AgGaGeS4 (I-4) was studied in ML-r²SCAN, where its thin-film piezo coefficient e31f (max.) equals 0.241 C m⁻².
BaAg2GeTeS3 (#1) was studied in ML-r2SCAN+rVV10 and r2SCAN, where its thin-film piezo coefficient e31f (max.) equals 0.50 C m⁻².
ordered Ba0.25Sr0.75PoO3 (#6) was studied in ML-r²SCAN, where its thin-film piezo coefficient e31f (max.) equals 1.17 C m⁻².
ordered Ba0.25Ca0.75PuO3 (#6) was studied in ML-r²SCAN, where its thin-film piezo coefficient e31f (max.) equals 0.50 C m⁻².
AlVO4 (#186) was studied in ML-r²SCAN, where its thin-film piezo coefficient e31f (max.) equals 0.211 C m⁻².
LiP2O5 (R3) was studied in ML-r2SCAN+U and HSE06, where its thin-film piezo coefficient e31f (max.) equals 0.236 C m⁻².
Within ML-r²SCAN, Ca2CdZr2O7 (P-421m) is found to have a thin-film piezo coefficient e31f (max.) of 0.89 C m⁻².
Within ML-r²SCAN, Al9Si2O16(BO3) (Cm) is found to have a thin-film piezo coefficient e31f (max.) of 0.56 C m⁻².